Machine-learning estimates, not calculations

Q: What does ML-r²SCAN+rVV10 give for P-3m1 MgO2H2(0001) on Pnma MoO3(100)?
A: The work of separation is 0.43 J/m².

Task: estimate the ML-r²SCAN+rVV10 result for a BiGaO3 (001) (Pcca)/ScAl3N4 (010) (Cm) [wurtzite (11-20)] stack.
Answer: work of separation 2.29 J/m²

Q: What does ML-r²SCAN+rVV10 give for Y (0001) on Mo-terminated Mo3Si (110) (A15 structure) (remark: this method has passed no lab check, and failed one on pairs that react)?
A: The work of separation is 3.48 J/m².

Q: What does ML-r²SCAN+rVV10 give for a WTe2 (001) (Pmn21)/PtAs2 (110) (Pa-3) stack (remark: this method failed a lab check: work of separation)?
A: The work of separation is 0.49 J/m².